Surrogate-model predictions

- I4/m Ti4O5(101)/P4/nmm HfSiS(001) interface: ML-predicted r²SCAN+rVV10 W_sep 1.7 J/m2
- P4_2/mnm RuO2(110)/P4/mbm Nb3B2(100) interface: ML-predicted r²SCAN+rVV10 W_sep 5 J/m2
- P63mc GaN(11-20) on P41212 MgAs4(100): ML-predicted r²SCAN+rVV10 W_sep 0.7 J/m2
- Pm-3n Mo3Ga(110)/P3_221 SiO2(01-11) interface: ML-predicted r²SCAN+rVV10 (remark: this method failed a lab check: work of separation) W_sep 2.4 J/m2
- Fd-3m Ti2C(111)/R3m InSe(0001) interface: ML-predicted r²SCAN+rVV10 (remark: this method failed a lab check: work of separation) W_sep 2.7 J/m2
- P6_3/mmc Sr(0001)/P4_2/mnm IrO2(101) interface: ML-predicted r²SCAN+rVV10 W_sep 3.1 J/m2
- Rh(111)/fluorite-type NiSi2(110) stack: ML-predicted r²SCAN+rVV10 (remark: this method has passed no lab check, and failed one on pairs that react) W_sep 4.5 J/m2
- P6_3/mmc RhTe(10-11)/P2/c LuTaO4(010) interface: ML-predicted r²SCAN+rVV10 (remark: this method failed a lab check: work of separation) W_sep 0.7 J/m2